At the ML-r²SCAN level, rhombohedral Cr2Nb2O11 [R-3m] shows a bulk modulus of 39 GPa.
At the ML-r²SCAN level, rhombohedral As3Cu2YZr [R3m] shows a bulk modulus of 101 GPa.
At the ML-r²SCAN level, tetragonal Br8H3Ta3Zr5 [I4/m] shows a bulk modulus of 31 GPa.
According to ML-r2SCAN+rVV10, rhombohedral CrSe8Ti3 [R-3m] has a bulk modulus of 36 GPa.